{"compound": "lithium hexafluorogallate", "space_group": "Pna21", "method": "ML-DFT (r2SCAN)", "predicted E_gap [eV]": 7.60}
{"compound": "AuAg2Al8", "space_group": "Pbam", "method": "ML-DFT (r2SCAN)", "predicted E_gap [eV]": 0.00}
{"compound": "Ge5As4P25", "space_group": "P1", "method": "ML-r2SCAN+rVV10", "predicted E_gap [eV]": 0.00}
{"compound": "Cu3FeSe4", "space_group": "Pmn21", "method": "ML-DFT (r2SCAN)", "predicted E_gap [eV]": 0.00}